Surrogate-model predictions

crystal, space group, case, theory, result
bulk hexagonal BN, -, single B vacancy paired with Co at an interstitial site at nearest-neighbour distance, ML-HSE06, binding energy when E_F lies at the conduction band's bottom 4.16 eV
bulk 2H-MoS2, -, N on S's site next to a vacancy of S, surrogate HSE06, binding energy of the -2 complex -0.07 eV
cuprite Cu2O, -, P_Cu-Re_Cu pair, ML-predicted HSE06, binding energy (positive if they attract) (P_Cu(+1) + Re_Cu(+1) → P_Cu–Re_Cu(+2)) 0.34 eV
4H-SiC, P63mc, As-on-C substitution in the first coordination shell of Mg occupying one Si site, surrogate HSE06, binding energy (positive if they attract) (between neutral defects) 3.35 eV
"hafnon, HfSiO4", -, 1NN complex of the P-on-O substitution with one Be atom in place of a host Hf atom, ML-predicted HSE06, binding energy (positive if they attract) (Be_Hf(-2) + P_O(+3) → Be_Hf–P_O(+1)) 4.94 eV
zinc-blende GaAs, -, F substituting for As adjacent to Ta at a site normally held by Ga, ML-estimated HSE06, binding energy (positive if they attract) (F_As(+1) + Ta_Ga(+1) → F_As–Ta_Ga(+2)) 0.82 eV
cubic aluminum arsenide, -, defect pair of vanadium in an interstitial position and Mn incorporated on the Al sublattice, ML-HSE, binding energy (positive if they attract) (between neutral defects) 1.8 eV
alpha-GaN, -, Be_i interstitial beside Hf at a Ga site, estimated HSE06, pair binding energy at total charge +1 -0.18 eV
α-quartz SiO2, -, complex of substitutional Al on the Si sublattice and a vacant Si site, surrogate HSE06, "energy lowering upon pairing, Al_Si(-1) + v_Si(-3) → Al_Si–v_Si(-4) -1.33 eV"
α-BeO, -, substitutional Li on the Be site next to Ta occupying one Be site, ML-HSE06, energy released by the reaction Li_Be(-1) + Ta_Be(-1) → Li_Be–Ta_Be(-2) -0.2 eV
2H-WSe2, -, one Sr atom in place of a host W atom adjacent to a single Mg atom replacing W, estimated HSE06, binding energy with pair and constituents neutral 1.98 eV
zinc-blende ZnS, F-43m, boron substituting for zinc next to a tellurium atom occupying a sulfur site, estimated HSE06, binding energy (positive if they attract) (between neutral defects) 0.6 eV
hexagonal La2O3, P-3m1, single Na interstitial as a nearest neighbour of C substituting for O, ML-estimated HSE06, reaction energy gain for C_O(-2) + Na_i(+1) → C_O–Na_i(-1) 0.59 eV
zinc-blende CdTe, -, complex of a Cl atom occupying a Te site and a Ni atom at an interstitial site, ML-predicted HSE06, binding energy with the Fermi level at the conduction band's bottom 0.22 eV
zinc-blende GaSb, -, Ga_Sb-Mn_Ga complex, ML-predicted HSE06, association energy for Ga_Sb(-1) + Mn_Ga(0) → Ga_Sb–Mn_Ga(-1) 0.54 eV
β-Ga2O3, -, lanthanum at a gallium site paired with titanium substituting for gallium, estimated HSE06, charge-conserving binding energy for La_Ga(+1) + Ti_Ga(+1) → La_Ga–Ti_Ga(+2) -0.04 eV
w-AlN, -, Si atom occupying an Al site paired with an Al interstitial, ML-HSE06, binding energy when E_F lies at the valence band's top -1.56 eV
HfO2, Pca21, C_O substitutional defect next to Na at a site normally held by Hf, ML-estimated HSE06, binding energy for C_O(0) + Na_Hf(-3) → C_O–Na_Hf(-3) 0.53 eV
diamond, -, barium replacing a carbon atom paired with fluorine in place of one carbon atom, ML-HSE06, energy released by the reaction Ba_C(-2) + F_C(0) → Ba_C–F_C(-2) 5.84 eV
monoclinic ZrO2, -, "C in place of one O atom next to an extra, interstitial Mn atom", ML-HSE06, association energy for C_O(0) + Mn_i(+1) → C_O–Mn_i(+1) 2.19 eV
InGaZnO4, P2/m, "Ga_Zn-O_Ga pair, an ordered alloy", ML-predicted HSE06, complex binding energy for total charge 0 0.76 eV
germanium, -, Co interstitial next to a Mn_i interstitial, ML-estimated HSE06, binding energy for Co_i(+1) + Mn_i(+1) → Co_i–Mn_i(+2) 0.13 eV
zinc-blende ZnTe, -, P on Te's site next to interstitial C, estimated HSE06, binding energy of the complex formed via P_Te(-1) + C_i(0) → P_Te–C_i(-1) 0.8 eV
orthorhombic Si2N2O, -, nearest-neighbour configuration of Cl substituting for O and Al at a site normally held by Si, ML-estimated HSE06, binding energy for E_F pinned at mid-gap 1.33 eV